Machine-learning estimates, not calculations

Formula & Functional & Remark & Work of separation [J/m²] \\
\hline
PdCu3 (100)/Ru5Si3 (010) junction & surrogate r2SCAN+rVV10 & - & 3.72 \\
WB2 (10-12)/hexagonal NbN (10-11) junction & surrogate r2SCAN+rVV10 & - & 4.45 \\
ScAs (100)/NiSi2 (110) junction & surrogate r2SCAN+rVV10 & - & 1.21 \\
Al (001)/Hf-terminated HfB2 (0001) interface & surrogate r2SCAN+rVV10 & this method has passed no lab check, and failed one on pairs that react & 4.04 \\
P42/nmc Nb4O5(100) on Cmcm Nb2B3(010) & surrogate r2SCAN+rVV10 & - & 4.29 \\
NdZn (110)/CuInSe2 (110) junction & surrogate r2SCAN+rVV10 & this method failed a lab check: work of separation & 1.71 \\
Ti5Si3 (10-10)/PrAlO3 (10-14) junction & surrogate r2SCAN+rVV10 & this method failed a lab check: work of separation & 2.44 \\
TiSi2 (021) [Cmcm]/HfTe5 (010) junction & surrogate r2SCAN+rVV10 & - & 0.6 \\
Ti2GaN (0001)/CuAl (11-2) junction & surrogate r2SCAN+rVV10 & - & 4.06 \\
Pb (100)/Ti8C5 (01-12) junction & surrogate r2SCAN+rVV10 & - & 1.77 \\
Nb (110)/CaTiO3 (001) interface & surrogate r2SCAN+rVV10 & this method failed a lab check: a work of adhesion's change between two substrates & 2.06 \\
TiB2 (0001)/KTbS2 (0001) junction & surrogate r2SCAN+rVV10 & this method failed a lab check: work of separation & 0.8 \\
FeNi3 (110)/PbSe (110) junction & surrogate r2SCAN+rVV10 & this method failed a lab check: work of separation & 1.79 \\
Sm (0001)/Pt2Te3 (0001) junction & surrogate r2SCAN+rVV10 & - & 1.96 \\
MoP (0001)/CuAl (11-2) junction & surrogate r2SCAN+rVV10 & - & 4.07 \\
YNi2 (111)/MgAl2Se4 (0001) junction & surrogate r2SCAN+rVV10 & this method failed a lab check: work of separation & 1.16 \\
TaAs2 (20-1)/hexagonal NbN (10-11) junction & surrogate r2SCAN+rVV10 & - & 3.36 \\
Ce(111) on TiSi2(001) (C49 structure) & surrogate r2SCAN+rVV10 & this method has passed no lab check, and failed one on pairs that react & 2.73 \\
LaCu2 (10-10)/InGaAs2 (100) [zincblende (110)] junction & surrogate r2SCAN+rVV10 & this method failed a lab check: work of separation & 2.02 \\
PtSe2 (0001)/Ta3B2 (110) junction & surrogate r2SCAN+rVV10 & - & 2.3 \\
NiAl (110)/MnIr (110) junction & surrogate r2SCAN+rVV10 & - & 4.15 \\
Fd-3m YIr2(100) on Fd-3m Ca2Ta2O7(100) & surrogate r2SCAN+rVV10 & this method failed a lab check: work of separation & 2.5 \\
Pmmn Cu3Ge(100) on Pm-3m LaZn(111) & surrogate r2SCAN+rVV10 & - & 2.23 \\
LaRu2 (100)/SiS2 (110) junction & surrogate r2SCAN+rVV10 & this method failed a lab check: work of separation & 1.6 \\
Na (110)/Ti3InN (100) junction & surrogate r2SCAN+rVV10 & - & 0.98 \\
Ru (0001)/Re-terminated ReB2 (0001) interface & surrogate r2SCAN+rVV10 & this method has passed no lab check, and failed one on pairs that react & 5.55 \\
Mo2N (001)/TiAlN2 (110) [rock salt (100)] junction & surrogate r2SCAN+rVV10 & - & 4.06 \\
CuAlTe2 (110)/BaSnO3 (100) junction & surrogate r2SCAN+rVV10 & - & 1.43 \\
I4/mcm Zr2Ni(110) on Fm-3m LiBr(100) & surrogate r2SCAN+rVV10 & this method failed a lab check: work of separation & 0.76 \\
ScRh3 (111)/Pd (100) junction & surrogate r2SCAN+rVV10 & - & 3.93 \\
Li2ZrF6 (10-10)/SrCaGe (100) junction & surrogate r2SCAN+rVV10 & - & 0.54 \\
Os (0001)/ZnAl2O4 (001) interface & surrogate r2SCAN+rVV10 & this method failed a lab check: a work of adhesion's change between two substrates & 1.08 \\